compound; space group; system; method; remark; formation energy for E_F in the middle of the band gap [eV]
AgCuHgGeS4; I-4; Co on Cu's site, in the growth that favours it most; ML-r2SCAN with HSE06 band edges; further charges may be stable; 0.17
HgTe; P2/m; interstitial Hg, in the growth that favours it most; ML-r2SCAN with HSE06 band edges; further charges may be stable; 0.71